Values estimated by a neural network.

According to ML-HSE06, Ba6BiFe(BO3)6 in R-3 has a high-frequency dielectric constant of 3.4.